# Approximate values from a learned model for known or invented materials

Calculations on melt-quenched amorphous 44.9Nb$_2$O$_5$·47.8SrO·7.2HfO$_2$ with ML-r2SCAN+rVV10 (remark: a learned potential made the glass) yield a Young's modulus E of 64 GPa.
With ML-r2SCAN+rVV10, we obtain for melt-quenched amorphous 85SnO$_2$·15CaO (remark: a learned potential made the glass) a Young's modulus E of 117 GPa.
Calculations on amorphous Hf61Si25Al14 oxide with ML-r2SCAN+rVV10 (remark: a learned potential made the glass) yield a Young's modulus E of 123 GPa.
With ML-r2SCAN+rVV10, we obtain for melt-quenched amorphous Hf$_{0.55}$Y$_{0.45}$O$_{0.869}$N$_{0.604}$ (remark: a learned potential made the glass) a Young's modulus E of 131 GPa.
With ML-r2SCAN+rVV10, we obtain for melt-quenched amorphous 33.1Ta$_2$O$_5$·46.2SiO$_2$·20.8K$_2$O (remark: a learned potential made the glass) a Young's modulus E of 53 GPa.
With ML-DFT-r2SCAN, we obtain for amorphous Ti64B31Ni5 (remark: a learned potential made the glass; the modulus is about 15% above a fully relaxed glass's) a Young's modulus E of 162 GPa.
With ML-r2SCAN+rVV10, we obtain for amorphous Hf84Ni16 oxynitride with 30% N (remark: a learned potential made the glass) a Young's modulus E of 156 GPa.
Calculations on amorphous Ge7Se54Te39 with ML-r2SCAN+rVV10 (remark: a learned potential made the glass) yield a Young's modulus E of 16.0 GPa.
Calculations on amorphous Y53Hf42Ta5 oxide with ML-r2SCAN+rVV10 (remark: a learned potential made the glass) yield a Young's modulus E of 127 GPa.
With ML-r2SCAN+rVV10, we obtain for amorphous Al50Nb33Si17 oxide (remark: a learned potential made the glass) a Young's modulus E of 99 GPa.
Calculations on amorphous Ge51Se32Te17 with ML-r2SCAN+rVV10 (remark: a learned potential made the glass) yield a Young's modulus E of 30.6 GPa.
With ML-DFT-r2SCAN, we obtain for melt-quenched amorphous B$_{65}$P$_{17}$C$_{18}$ (remark: a learned potential made the glass; the modulus is about 15% above a fully relaxed glass's) a Young's modulus E of 197 GPa.